All values below are estimates from a machine-learned model of what the named method would give, not calculations or measurements. Some random noise has been added.

As for the fluorine interstitial at the buried interface of RhGa (relaxed from COD 1540930)-covered Si(111) (remark: an idealized interface), the dopant segregation energy with ML-r2SCAN comes out at about -1.3 eV.
Based on ML-HSE06, the Eb for neutral defects (> 0 is attractive) for B replacing Zr next to a vanadium interstitial in zirconium(IV) silicate (ZrSiO4) (I41/amd, tetragonal) is estimated at about 7.3 eV.
In the case of a dopant-vacancy complex of composition Sb2Bi2V in diamond cubic elemental silicon, the total binding energy (neutral cluster relative to all its separate neutral parts, positive if bound) from ML-HSE06 is 6.68 eV.
The ML-r2SCAN number for the relaxed adhesion energy (work per area to split the interface, minimized over which surface keeps the impurity) of Sb(0001) bonded to Sr2TiO4(001) with carbon at 4.2 atoms per nm² in between (remark: not checked against measurements) is about 0.36 J/m^2.
The ML-r2SCAN number for the segregation energy of the PtGa2/Si(111) heterointerface hosting antimony occupying one Si site (remark: an idealized interface) is -0.63 eV.
Note that the ML-HSE06 binding energy (positive if they attract) (between neutral defects) for a S<sub>i</sub>-Ge<sub>Hf</sub> pair in hafnon (hafnium(IV) silicate) is about 2.72 eV.
Density functional theory with ML-HSE06 puts the E_bind for neutral defects (positive = bound) for a C–S defect pair (C(Al)–S(i)) in AlN at 5.44 eV.
Going by ML-r2SCAN+rVV10, the work of separation after relaxation for Cu(001)/rock salt-type TaN(001) with chromium impurities at 6.2e14 cm⁻² between film and substrate (remark: this method has passed no lab check, and failed one on pairs that react) should be about 3.6 J/m^2.
Question: For the defect in Ge made by adding nickel at an interstitial site to the vacancy-dopant cluster Be4V, what is the trapping energy (energy released when the neutral cluster binds one more neutral interstitial) in ML-HSE06? Answer: 1.5 eV.
The short answer is that the ML-r2SCAN+rVV10 impurity-modified work of separation for a film of In(101) on VC(001) with 0.94 ML of carbon at the interface (remark: this method has passed no lab check, and failed one on pairs that react) is 1.0 J/m^2.
The predicted pair stabilization energy (energy saved by combining two neutral defects into a neutral complex) for a defect pair in single-layer WSe2 with nitrogen occupying one Se site next to an added niobium atom on top of the layer, using ML-HSE06, is about 2.1 eV.
Next is BaSi on Si(100) with a single hydrogen interstitial at the interface (remark: an idealized interface), where ML-r2SCAN puts the interfacial segregation energy (energy at the preferred interface site, taking the semiconductor interior as zero) at -1.26 eV.
Evaluating the interfacial segregation energy for one selenium atom in place of a host Si atom at the amorphous SiN0.52O1.22/Si(100) interface (remark: an idealized interface; a learned potential made the glass) with ML-r2SCAN gives -0.61 eV.
The interstitial trapping energy (energy before capture minus energy after, neutral charge states throughout) that ML-HSE06 assigns to the defect in Ge made by adding ruthenium at an interstitial site to a complex of one vacancy and two Mg on adjoining lattice sites is about 1.98 eV.
We consider the B_i defect at the PdGe/Si(100) interface (remark: an idealized interface), for which the ML-r2SCAN segregation energy (energy change on moving the dopant from inside the semiconductor to its most stable interface site) is -2.96 eV.
[ML-r2SCAN] The separation energy per unit area (after relaxation, impurity kept on the side that minimizes the energy) for Zn(0001) on AlF3(11-20) with chlorine at a dose of 5.1e14 cm^-2 where the two meet (remark: not checked against measurements) is about 0.3 J/m^2.
Q: What is the ML-HSE06 binding energy (positive if they attract) (between neutral defects) for the complex formed by Li at an interstitial site and a substitutional Te impurity (Li_{i}–Te_{Ge}) in diamond-cubic Ge? A: about 0.1 eV.
